Learned estimates of DFT results for materials that may not exist

Task: estimate the ML-r2SCAN result for Ag2 Au2 Ge2 In1 Sn1 (space group Pm).
Answer: formation energy 0.04 eV/atom

Q: What does ML-r2SCAN give for Sc2 Si4 Y1 (space group Cmcm)?
A: The predicted band gap is 0.00 eV.

Q: What does ML-DD-RSH-CAM give for the point defect V_Se in Ba1 Se3 (space group P-421m) (remark: further charges may be stable)?
A: The transition level above valence band (+1/0) is 0.36 eV.

Q: What does ML-r²SCAN+rVV10 give for a-S54Se28Ge18 (remark: a learned potential made the glass)?
A: The formation energy is -0.09 eV/atom.

Task: estimate the ML-HSE06 result for C1 Cs1 N2 O1 Sc1 (space group P4/nmm).
Answer: predicted band gap 3.79 eV

Task: estimate the ML-r2SCAN result for ordered Mg4.5Zn0.5Si (space group P4/mmm).
Answer: bulk modulus 51.4 GPa

Q: What does ML-r²SCAN with HSE06 band edges give for C on Tb's site in Tb3CuSiSe7 (space group P63) (remark: further charges may be stable; 4f levels left out)?
A: The transition level above valence band (0/-1) is 0.49 eV.

Q: What does ML-r2SCAN give for La6Bi2Te3S9 (space group P-3)?
A: The formation energy is -1.87 eV/atom.

Task: estimate the ML-r²SCAN+rVV10 result for As1 Bi1 Li1 Na1 Se4 (space group P2/m).
Answer: mean electron effective mass 0.227 m_e

Q: What does ML-r²SCAN+rVV10 give for Na3Ti2AgSe4S2 (space group P3m1)?
A: The mean electron effective mass is 1.16 m_e.

Q: What does ML-r²SCAN+rVV10 give for a-Al2O3-BaO-B2O3-SiO2 (35.8 mol% Al2O3, 13.4 mol% B2O3 and 13.4 mol% SiO2, balance BaO) (remark: a learned potential made the glass)?
A: The density is 3.54 g/cm³.

Q: What does ML-r2SCAN give for As3 Ga4 Li1 P1 (space group P-43m)?
A: The predicted band gap is 0.00 eV.

Q: What does ML-r²SCAN+U give for F5 Na2 V1 (space group C2/c)?
A: The shear modulus is 23.2 GPa.

Q: What does ML-r²SCAN+rVV10 give for Ge1 La3 Na1 S3 (space group I4132)?
A: The mean lattice thermal conductivity with one isotope of each element at 300 K by the Boltzmann equation in r2SCAN is 3.9 W/(m K).

Q: What does ML-r2SCAN give for In2 Ir3 Ni7 Pd3 Rh3 Si4 (space group P4mm)?
A: The predicted band gap is 0.00 eV.

Task: estimate the ML-r²SCAN+rVV10 with HSE06 band edges result for Pnma Ca3SiO(110) on P42/mnm SnO2(100).
Answer: valence offset (film less substrate) 3.86 eV

Task: estimate the ML-r²SCAN+rVV10 result for a-Ge59Se36Ga5 (remark: a learned potential made the glass).
Answer: density 4.94 g/cm³

Q: What does ML-r²SCAN+rVV10 give for P-31m CaSb2O6(10-12) with a Fm-3m YH2(110) overlayer (remark: this method failed a lab check)?
A: The work of separation is 3.09 J/m².

Task: estimate the ML-r²SCAN+rVV10 result for P63/mmc SrCuAs(0001) with a P-3m1 SiTe2(0001) overlayer (remark: this method failed a lab check).
Answer: work of separation 1.17 J/m²

Q: What does ML-r²SCAN+rVV10 give for a-In2O3-SnO2-WO3 (19.5 mol% SnO2 and 17.9 mol% WO3, balance In2O3) (remark: a learned potential made the glass)?
A: The Young's modulus is 102 GPa.

Q: What does ML-r2SCAN give for a (10-14) slab of La3 Ni2 Zn7 (space group R-3m)?
A: The surface energy is 1.06 J/m2.

Q: What does ML-r2SCAN give for Co6 Fe1 V1 (space group P4/mmm)?
A: The plasma frequency is 4.29 eV.

Task: estimate the ML-r²SCAN with HSE06 band edges result for the point defect V_Na in Bi1 Na3 O3 (space group I-43m) (remark: further charges may be stable).
Answer: transition level above valence band (0/-1) 1.17 eV

Q: What does ML-r2SCAN give for Ge2 Hf1 Sc1 (space group P21/m)?
A: The formation energy is -0.77 eV/atom.

Q: What does an ML model of the study of adsorption in HSE06 (starting from r²SCAN's structures) give for the (001) surface of Y4PdSeS2 (space group P2/m)?
A: The adsorption energy of CO by HSE06 is -1.62 eV.

Q: What does ML-r²SCAN+rVV10 with HSE06 band edges give for F-43m GaSb(100) contacted by Fd-3m LaRu2(100) (remark: this method failed a lab check)?
A: The electron barrier is 0.50 eV.

Q: What does ML-r²SCAN+rVV10 give for Rb3YAc2S6 (space group C2/m)?
A: The mean electron effective mass is 0.61 m_e.

Task: estimate the ML-r2SCAN result for a dilute Nb solute in W (space group Im-3m).
Answer: heat of solution from its element -0.31 eV

Q: What does ML-r2SCAN give for a-SnO2-ZnO-WO3 (27 mol% ZnO and 23 mol% WO3, balance SnO2) (remark: a learned potential made the glass)?
A: The static dielectric constant is 14.4.

Task: estimate the ML-r²SCAN+rVV10 result for Sm2(C4O4)3·4H2O (space group P21/c).
Answer: hole mass 6.3 m_e

Q: What does ML-HSE06+SOC give for the In0.3125Al0.6875As/In0.375Ga0.625P heterojunction, (001) orientation, at the in-plane lattice constant of GaAs (remark: this method failed a lab check)?
A: The hole barrier from the first layer into the second is 0.21 eV.

Task: estimate the ML-r²SCAN with HSE06 band edges result for Nb5Te4 on InP(001) (remark: this method failed a lab check).
Answer: electron barrier 0.37 eV